{"formula": "La₈Zn₂Si", "sg": "C2/m", "xc": "ML-r2SCAN", "√⟨v_F²⟩ [×10⁵ m/s]": 2.54}
{"formula": "Y₃ZnPdAgAl₃", "sg": "P-6", "xc": "ML-r2SCAN", "√⟨v_F²⟩ [×10⁵ m/s]": 4.36}
{"formula": "Rb₄Cu₇Se₇", "sg": "C2", "xc": "ML-r²SCAN+rVV10", "√⟨v_F²⟩ [×10⁵ m/s]": 2.32}
{"formula": "Mg₂Sn₄GeIr₂Au₈", "sg": "P-1", "xc": "ML-r2SCAN", "√⟨v_F²⟩ [×10⁵ m/s]": 6.47}
{"formula": "Sc₆MoAs₄Ru₇", "sg": "P2₁/c", "xc": "ML-r2SCAN", "√⟨v_F²⟩ [×10⁵ m/s]": 2.83}
{"formula": "Mn₂Cu", "sg": "I4/mmm", "xc": "ML-r2SCAN", "√⟨v_F²⟩ [×10⁵ m/s]": 5.03}
{"formula": "LaHfNi₂P₂", "sg": "R-3m", "xc": "ML-r2SCAN", "√⟨v_F²⟩ [×10⁵ m/s]": 4.12}
{"formula": "Pd₃PtSi₂", "sg": "Pnma", "xc": "ML-r2SCAN", "√⟨v_F²⟩ [×10⁵ m/s]": 5.87}
{"formula": "Ba2La4Cu3Ir9", "sg": "Cm", "xc": "ML-r2SCAN", "√⟨v_F²⟩ [×10⁵ m/s]": 2.49}
{"formula": "CoRhGa₂", "sg": "Cmcm", "xc": "ML-r2SCAN", "√⟨v_F²⟩ [×10⁵ m/s]": 5.86}
{"formula": "HoZnSn₂", "sg": "P4/nmm", "xc": "ML-r2SCAN", "√⟨v_F²⟩ [×10⁵ m/s]": 8.1}
{"formula": "VMn₂", "sg": "P6₃/mmc", "xc": "ML-r2SCAN", "√⟨v_F²⟩ [×10⁵ m/s]": 1.55}
{"formula": "La3Cu2In3", "sg": "Cmc21", "xc": "ML-r2SCAN", "√⟨v_F²⟩ [×10⁵ m/s]": 2.79}
{"formula": "Sc₅Ni₂Pd", "sg": "I4/mcm", "xc": "ML-r2SCAN", "√⟨v_F²⟩ [×10⁵ m/s]": 1.79}
{"formula": "NdAmSe₃", "sg": "Pnma", "xc": "ML-r2SCAN", "√⟨v_F²⟩ [×10⁵ m/s]": 1.45}
{"formula": "Ca₆Ag₂In", "sg": "Immm", "xc": "ML-r2SCAN", "√⟨v_F²⟩ [×10⁵ m/s]": 3.11}
{"formula": "Nd₅Ni₂Sb", "sg": "I4/mcm", "xc": "ML-r2SCAN", "√⟨v_F²⟩ [×10⁵ m/s]": 2.29}
{"formula": "SrAu₅Sn₂", "sg": "P1", "xc": "ML-r2SCAN", "√⟨v_F²⟩ [×10⁵ m/s]": 6.73}
{"formula": "SrCu₂InS₄", "sg": "I-42m", "xc": "ML-r2SCAN", "√⟨v_F²⟩ [×10⁵ m/s]": 3.00}
{"formula": "MoNi₂Ir", "sg": "Pnma", "xc": "ML-r2SCAN", "√⟨v_F²⟩ [×10⁵ m/s]": 2.56}
{"formula": "Cs₂PaTa₃O₁₂", "sg": "R-3m", "xc": "ML-r2SCAN", "√⟨v_F²⟩ [×10⁵ m/s]": 1.57}
{"formula": "SrRhPtSn₂", "sg": "P4/nmm", "xc": "ML-r2SCAN", "√⟨v_F²⟩ [×10⁵ m/s]": 5.77}
{"formula": "Nb₄Te₂AsS", "sg": "P4/mbm", "xc": "ML-r²SCAN+rVV10", "√⟨v_F²⟩ [×10⁵ m/s]": 3.71}
{"formula": "TiV3Zr2C2", "sg": "Fmm2", "xc": "ML-r2SCAN", "√⟨v_F²⟩ [×10⁵ m/s]": 2.19}